Estimated by a model fitted to DFT

estimated r2SCAN+rVV10 predicts that I41/amd MoB(001) on I-42m Zr3GeO8(001) (remark: this method failed a lab check: work of separation) has an ideal work of separation (W_sep) of 1.54 J/m².

estimated r2SCAN+rVV10 predicts that a film of Au(111) on MoO2(−101) (tugarinovite type) (remark: this method has passed no lab check, and failed one on pairs that react) has a separation work of 0.58 J/m².

estimated r2SCAN+rVV10 predicts that trigonal SrZn2P2(0001) on top of cubic BN(110) has an ideal work of separation (W_sep) of 0.76 J/m².

estimated r2SCAN+rVV10 predicts that Cmc21 Ge2ON2(110) on Cmce BaSiN2(010) has an ideal work of separation (W_sep) of 1.09 J/m².

estimated r2SCAN+rVV10 predicts that orthorhombic Fe3C(010) on top of cubic LuRh2(111) has an ideal work of separation (W_sep) of 4.72 J/m².

estimated r2SCAN+rVV10 gives trigonal Ta2C(0001) on top of α-Ti3SiC2(0001) an ideal work of separation (W_sep) of 6.09 J/m².

estimated r2SCAN+rVV10 predicts that tetragonal CuGaS2(101) on top of trigonal SrGeTeO6(0001) has an ideal work of separation (W_sep) of 0.47 J/m².

estimated r2SCAN+rVV10 gives a film of Y(0001) on PdSi(111) (MnP type) (remark: this method has passed no lab check, and failed one on pairs that react) a separation work of 3.34 J/m².

estimated r2SCAN+rVV10 predicts that a film of Li(110) on SrF2(110) (fluorite type) (remark: this method failed a lab check: a work of adhesion's change between two substrates) has a separation work of 0.66 J/m².

estimated r2SCAN+rVV10 predicts that Im-3m Nb(110) on Fm-3m NaI(110) (remark: this method failed a lab check: work of separation) has an ideal work of separation (W_sep) of 0.74 J/m².

estimated r2SCAN+rVV10 gives P4/nmm LaOBr(001) on Pbcm CaNb2O4(100) an ideal work of separation (W_sep) of 0.56 J/m².

estimated r2SCAN+rVV10 gives tetragonal Y2BiO2(001) on top of monoclinic CoGe(100) an ideal work of separation (W_sep) of 2.99 J/m².

estimated r2SCAN+rVV10 predicts that CsCl-type YAg(110) on top of body-centered cubic K(111) has an ideal work of separation (W_sep) of 0.65 J/m².

estimated r2SCAN+rVV10 gives P63/mcm Ti5Si3(10-10) on P-6m2 TaN(10-10) an ideal work of separation (W_sep) of 3.89 J/m².

estimated r2SCAN+rVV10 gives P63/mmc Tl(0001) on Immm CsS(010) (remark: this method failed a lab check: work of separation) an ideal work of separation (W_sep) of 0.36 J/m².

estimated r2SCAN+rVV10 predicts that Fm-3m MgO(100) on Pm-3m CsPbF3(100) has an ideal work of separation (W_sep) of 0.52 J/m².

estimated r2SCAN+rVV10 predicts that face-centered cubic Ni(111) on top of cubic Pd13Te3(111) has an ideal work of separation (W_sep) of 3.04 J/m².

estimated r2SCAN+rVV10 gives C2/c BiO2(100) on R-3c InF3(01-12) an ideal work of separation (W_sep) of 0.37 J/m².

estimated r2SCAN+rVV10 predicts that B2 NdZn(100) on top of cubic TbHg(110) has an ideal work of separation (W_sep) of 2.5 J/m².

estimated r2SCAN+rVV10 gives body-centered cubic V(111) on top of rhombohedral MgPSe3(0001) (remark: this method failed a lab check: work of separation) an ideal work of separation (W_sep) of 3.63 J/m².

estimated r2SCAN+rVV10 predicts that cubic LaPd3(100) on top of PuBr3-type DyCl3(001) (remark: this method failed a lab check: work of separation) has an ideal work of separation (W_sep) of 0.95 J/m².

estimated r2SCAN+rVV10 gives body-centered cubic Nb(100) on top of hexagonal AlB2(10-12) an ideal work of separation (W_sep) of 4.17 J/m².

estimated r2SCAN+rVV10 predicts that monoclinic TaSb2(20-1) on top of bct In(110) has an ideal work of separation (W_sep) of 1.22 J/m².

estimated r2SCAN+rVV10 predicts that P6/mmm ZrB2(10-11) on Pm-3m SmRh(100) has an ideal work of separation (W_sep) of 4.22 J/m².

estimated r2SCAN+rVV10 predicts that cubic LaSn3(111) on top of hexagonal V2AlC(0001) has an ideal work of separation (W_sep) of 3.22 J/m².

estimated r2SCAN+rVV10 gives hexagonal MoC(10-11) on top of orthorhombic InI(111) (remark: this method failed a lab check: work of separation) an ideal work of separation (W_sep) of 1.2 J/m².

estimated r2SCAN+rVV10 gives P63/mmc Nd(0001) on I4/mmm Ba2PbO4(001) (remark: this method failed a lab check: work of separation) an ideal work of separation (W_sep) of 3.42 J/m².

estimated r2SCAN+rVV10 gives a film of TiAl(101) on HfO2(100) (polar orthorhombic hafnia structure) (remark: this method failed a lab check: a work of adhesion's change between two substrates) a separation work of 1.86 J/m².

estimated r2SCAN+rVV10 gives TiSi2(001) [Fddd] on top of monoclinic MoO2(10-1) an ideal work of separation (W_sep) of 2.32 J/m².

estimated r2SCAN+rVV10 predicts that orthorhombic Ta5B6(111) on top of tetragonal SnF4(001) (remark: this method failed a lab check: work of separation) has an ideal work of separation (W_sep) of 1.85 J/m².

estimated r2SCAN+rVV10 predicts that P21/c Co2Al9(001) on P-4m2 InGaAs2(100) [zincblende (110)] (remark: this method failed a lab check: work of separation) has an ideal work of separation (W_sep) of 1.48 J/m².

estimated r2SCAN+rVV10 predicts that P4/mmm MnIr(101) on Fm-3m La(110) has an ideal work of separation (W_sep) of 2.94 J/m².